# A fitted model's guesses (not calculations)

compound  space group  functional  ρλ product along the least favorable axis [×10⁻¹⁶ Ω m²]
hexagonal CsRbNa₆Tl₂  P6₃/mmc, No. 194  ML-r2SCAN+rVV10  92
monoclinic Ca₄CoCu  C2/c, No. 15  ML-r2SCAN  52
monoclinic Mg₄Pd₂Nb₃  C2/m, No. 12  ML-r2SCAN  25.7
CaRuZrGe2  I-4m2  ML-r2SCAN  29.0
Nb2RhPt  R-3  ML-r2SCAN  8.5
tetragonal La₄AsBi₃  I4/mmm, No. 139  ML-r2SCAN  261
Ag11Sb3  Amm2  ML-r2SCAN  29.9
orthorhombic Zr₆In₅Ge  Immm, No. 71  ML-r2SCAN  24.7
hexagonal ZrTiSbIn  P6₃mc, No. 186  ML-r2SCAN  38.4
BaIrCo6  Pbcn  ML-r2SCAN  48.4
tetragonal Mg₉Zr₄Ni₃Bi₉Rh₈  P4/mmm, No. 123  ML-r2SCAN  74
orthorhombic Mg₆Se₅As  Immm, No. 71  ML-r2SCAN  59